At the ML-r2SCAN level, the (001) surface of RaCa2O3 [Immm] shows an occupied surface-state level above the bulk VBM of 0.166 eV.
At the ML-r2SCAN level, Mg3InB3Rh6 [P3m1] shows a color coordinate L* of 75.7.